Predictions of a model fitted to DFT for real and hypothetical materials (not first-principles results).

[ML-r2SCAN with hybrid band edges] amorphous Sm0.6La0.4O1.5/4H-SiC interface (remark: a learned potential made the glass; this method failed a lab check; 4f levels left out): barrier height for electrons going from 4H-SiC to Sm0.6La0.4O1.5 = -0.19 eV
[ML-r2SCAN with hybrid band edges] amorphous Ca0.8Ta0.2O1.3 on Ge (remark: a learned potential made the glass; this method failed a lab check): barrier height for electrons going from Ge to Ca0.8Ta0.2O1.3 = 2.40 eV
[ML-r2SCAN with hybrid band edges] amorphous Y0.9Sn0.1O1.55 on SiGe (remark: a learned potential made the glass; this method failed a lab check): barrier height for electrons going from SiGe to Y0.9Sn0.1O1.55 = 1.58 eV
[ML-r2SCAN with hybrid band edges] amorphous Y0.6Si0.4O1.7 on AlGaAs2 (remark: a learned potential made the glass; this method failed a lab check): barrier height for electrons going from AlGaAs2 to Y0.6Si0.4O1.7 = 1.76 eV
[ML-r2SCAN with hybrid band edges] amorphous B0.8Al0.2O1.5/monolayer MoSe2 interface (remark: a learned potential made the glass; this method failed a lab check): barrier height for electrons going from MoSe2 to B0.8Al0.2O1.5 = 2.85 eV
[ML-r2SCAN with hybrid band edges] amorphous SiO1.71N0.19/4H-SiC interface (remark: a learned potential made the glass; this method failed a lab check): barrier height for electrons going from 4H-SiC to Si1O1.71N0.19 = 2.93 eV
[ML-r2SCAN with hybrid band edges] amorphous Ga0.9Si0.1O1.13N0.28 on GaN (remark: a learned potential made the glass; this method failed a lab check): barrier height for electrons going from GaN to Ga0.9Si0.1O1.13N0.28 = 0.51 eV
[ML-r2SCAN with hybrid band edges] amorphous Sc0.6Y0.4O1.5/GaN interface (remark: a learned potential made the glass; this method failed a lab check): barrier height for electrons going from GaN to Sc0.6Y0.4O1.5 = 1.58 eV
[ML-r2SCAN with hybrid band edges] amorphous Ta0.8Ga0.2O2.3 on InGaP2 (remark: a learned potential made the glass; this method failed a lab check): barrier height for electrons going from InGaP2 to Ta0.8Ga0.2O2.3 = 1.30 eV
[ML-r2SCAN with hybrid band edges] amorphous Hf0.6Y0.4O1.8/SiGe3 interface (remark: a learned potential made the glass; this method failed a lab check): barrier height for electrons going from SiGe3 to Hf0.6Y0.4O1.8 = 2.41 eV
[ML-r2SCAN with hybrid band edges] amorphous Ti0.8Si0.2O0.87N0.22/GaN interface (remark: a learned potential made the glass; this method failed a lab check): barrier height for electrons going from GaN to Ti0.8Si0.2O0.87N0.22 = 0.60 eV
[ML-r2SCAN with hybrid band edges] amorphous Ti0.6Ra0.4O1.16N0.29/monolayer MoS2 interface (remark: a learned potential made the glass; this method failed a lab check): barrier height for electrons going from MoS2 to Ti0.6Ra0.4O1.16N0.29 = 2.39 eV
[ML-r2SCAN with hybrid band edges] amorphous Mg0.7Ga0.3O1.15/In2AsP interface (remark: a learned potential made the glass; this method failed a lab check): barrier height for electrons going from In2AsP to Mg0.7Ga0.3O1.15 = 1.92 eV
[ML-r2SCAN with hybrid band edges] amorphous La0.9Er0.1O1.5/GaN interface (remark: a learned potential made the glass; this method failed a lab check; 4f levels left out): barrier height for electrons going from GaN to La0.9Er0.1O1.5 = 1.65 eV
[ML-r2SCAN with hybrid band edges] amorphous Be0.8Ge0.2O1.2 on 4H-SiC (remark: a learned potential made the glass; this method failed a lab check): barrier height for electrons going from 4H-SiC to Be0.8Ge0.2O1.2 = 1.11 eV
[ML-r2SCAN with hybrid band edges] amorphous Y0.8P0.2O1.5 on Si (remark: a learned potential made the glass; this method failed a lab check): barrier height for electrons going from Si to Y0.8P0.2O1.5 = 2.19 eV